Within ML-r²SCAN, quasi-harmonic to first order, CsPt3In2Ga2 (P4mm) is found to have a r2SCAN-calculated average linear thermal expansivity at T = 300 K of 17.9 10⁻⁶/K.
KNa4Sr4(AsO4)4F (P1, No. 1) was studied in ML-r²SCAN, quasi-harmonic to first order, where its r2SCAN-calculated average linear thermal expansivity at T = 300 K equals 18.1 10⁻⁶/K.